Estimated by a model fitted to DFT

{"compound": "zinc blende GaAs", "system": "lithium substituting for gallium complexed with a vanadium interstitial", "method": "ML-estimated HSE06", "binding energy Eb (isolated defects minus complex) for (Li_Ga-vanadium_i)[-1] from Li_Ga[-2] + vanadium_i[+1] [eV]": 1.1}
{"compound": "HfZrO4", "space_group": "Pc", "system": "Mg_Hf substitutional defect paired with one Sb atom in place of a host Hf atom at nearest-neighbour distance, an ordered alloy", "method": "estimated HSE06", "binding energy of the neutral pair [eV]": 3.57}
{"compound": "monoclinic HfO2", "system": "substitutional Sc on the Hf sublattice next to Ta replacing a Hf atom", "method": "surrogate HSE06", "charge-neutral pair binding energy [eV]": 4.29}
{"compound": "zinc-blende ZnTe", "system": "N in place of one Te atom next to an extra, interstitial C atom", "method": "surrogate HSE06", "binding energy (positive if they attract) (N_Te(-1) + C_i(+2) → N_Te–C_i(+1)) [eV]": 2.38}
{"compound": "fluorite CeO2", "system": "interstitial Cu next to interstitial O", "method": "estimated HSE06", "binding energy with pair and constituents neutral [eV]": 1.39}
{"compound": "wurtzite GaN", "space_group": "P63mc", "system": "As substituting for Ga next to B at a Ga site", "method": "surrogate HSE06", "defect-pair binding energy for As_Ga(+2) + B_Ga(0) → As_Ga–B_Ga(+2) [eV]": 0.21}
{"compound": "α-Al2O3", "space_group": "R-3c", "system": "Ge on Al's site next to interstitial vanadium (V, which isn't a vacancy)", "method": "ML-estimated DFT-HSE06", "complex binding energy (Ge_Al^2- + vanadium_i^- → (Ge_Al–vanadium_i)^3-, energy released on pairing) [eV]": 1.75}
{"compound": "bixbyite In2O3", "space_group": "Ia-3", "system": "interstitial Mn beside C in place of one O atom", "method": "estimated HSE06", "binding energy (attraction positive) for C_O(+6) + Mn_i(+2) → C_O–Mn_i(+8) [eV]": -2.93}